{"formula": "Th2As3Ir3Se12S2", "sg": "P4bm, tetragonal", "case": "for T = 300 K", "xc": "ML-r2SCAN+rVV10", "phonon thermal diffusivity [mm²/s]": 0.8}